RbSb2S4 in P-1, #2 by ML-r2SCAN → clamped-ion permittivity ε_∞ computed with the r2SCAN functional 7.1